Estimated by a model fitted to DFT

Crystal, Method, Remark, Ideal work of separation (W_sep) [J/m^2]
TmTl(111)/Na2Se(111), ML-r2SCAN+rVV10, this method failed a lab check: work of separation, 0.7